Estimates for ideal, clean interfaces

Task: estimate the estimated r2SCAN+rVV10 result for a film of P63/mcm Zr5Si3(0001) on F-43m GaAs(111)B (remark: this method failed a lab check: work of separation).
Answer: work of separation 2.81 J m-2